Estimates from a network trained on simulations for real and hypothetical materials:

Within ML-r2SCAN+U, CaIn2O4 (Fd-3m) is found to have an electron effective mass of 0.31 m0.
Within ML-r2SCAN+U, Ba2CaCo2O6 (#166) is found to have an electron effective mass of 13.1 m0.